These calculated values have been blurred a little, so none is exact

1. monoclinic HfO2, Ca on Hf's site next to Si on Hf's site: approximate HSE06 (remark: the host may rearrange around Ca_Hf–Si_Hf(+1); a lower state of Ca_Hf–Si_Hf(+1) may be missing; the host may rearrange around Ca_Hf–Si_Hf(0)) transition level above valence band (+1/0) 0.53 eV